{"formula": "tetragonal Ag4 B9 Se9", "sg": "P4₂/m, No. 84", "case": "at 300 K", "xc": "ML-r²SCAN", "isotopically pure lattice thermal conductivity [W m⁻¹ K⁻¹]": 0.75}
{"formula": "Sb3GaP6", "sg": "Cmc21", "xc": "ML-r2SCAN+rVV10", "bulk modulus K [GPa]": 40.9}
{"formula": "glassy phosphorus zirconium oxide (Zr/(P+Zr) = 0.41)", "xc": "ML-r2SCAN+rVV10", "remark": "a learned potential made the glass", "material density [g cm⁻³]": 3.52}
{"formula": "cubic Mg27 S4 Se7 Te16", "sg": "F4̄3m, No. 216", "case": "(100) facet, from the bulk band edges", "xc": "ML-HSE06", "ionization potential [eV]": 6.35}
{"formula": "Ca2Pt7InAs3", "sg": "I-4m2", "case": "(001) surface", "xc": "ML-r²SCAN", "WF [eV]": 4.12}
{"formula": "glassy ZnBiON (35.9 at.% Zn, 16.1 at.% Bi, 24 at.% O and 24 at.% N)", "xc": "ML-r2SCAN+rVV10", "remark": "a learned potential made the glass", "Young's modulus E [GPa]": 65}
{"formula": "Zn in Co at 700 K", "xc": "ML-r²SCAN", "intergranular segregation free energy [eV]": -0.15}
{"formula": "cubic Rb₂O(111) on Td-WTe₂(001)", "xc": "ML-r2SCAN+rVV10", "remark": "this method failed a lab check", "work of separation [J m⁻²]": 0.42}
{"formula": "cubic Tc3 Ti1", "sg": "Fm3̄m, No. 225", "xc": "ML-r²SCAN", "predicted band gap [eV]": 0.00}
{"formula": "triclinic C₃H₆LiO₇P", "sg": "P1̄, No. 2", "xc": "ML-r2SCAN+rVV10", "remark": "without LO-TO splitting", "maximum zone-center phonon frequency (no LO-TO splitting) [cm-1]": 3653}
{"formula": "orthorhombic Au3 Ba1 In3", "sg": "Pmmn, No. 59", "case": "(110) facet", "xc": "ML-r²SCAN", "WF [eV]": 3.56}
{"formula": "hexagonal Ni1 O5 Sr2 Zn1", "sg": "P6̄2m, No. 189", "xc": "ML-r2SCAN+U", "predicted band gap [eV]": 0.94}